Approximate values: calculated results with some random noise added.

Within approximate HSE06 hybrid DFT, the binding energy E_b for Fermi level at the host's own trapped hole's level (> 0 is attractive) for N at the O position next to N at the O position in ordered Hf0.5Zr0.5O2 (Pc, monoclinic, ordered mixed crystal) (remark: N_O–N_O(+4) may not be converged; the host may rearrange around N_O(+7); N_O(+7) may not be converged) comes to about -3.1 eV.
Method: approximate HSE06 hybrid DFT; property: metastable E_CBM - E(+5/+4); structure: C at the O position next to Hf at the Zr position in monoclinic zirconium oxide (P21/c, monoclinic); value: 3.03 eV.
Applied to P at the Te position next to a missing Te atom in zinc-blende cadmium telluride (remark: the host may rearrange around P_Te–v_Te(-1)), approximate r2SCAN meta-GGA gives the binding energy E_b for (P_{Te}-v_{Te})^{-1} from P_{Te}^{-1} + v_{Te}^{0} (> 0 is attractive) as 0.25 eV.
Question: For an Al0.9375In0.0625P/In0.375Al0.25Ga0.375P heterostructure on a (001) AlP0.875Sb0.125 substrate, what is the conduction band offset ΔE_c (positive if lower in In0.0625Al0.9375P) in approximate HSE06 with spin–orbit coupling? Answer: about 0.8 eV.
In the case of the rock-salt TbTe(100)/4H SiC(0001)A contact (remark: this method failed a lab check: a barrier's change between two metals on one substrate; 4f levels left out), the φ_Bn from approximate r2SCAN+rVV10 with HSE06 band edges is about 2.0 eV.
The table lists the approximate r2SCAN+rVV10 with HSE06 band edges conduction band offset ΔE_c (positive if lower in Mo0.5W0.5S2) for monolayer MgCl2 stacked on monolayer W0.5Mo0.5S2 as 2.50 eV.
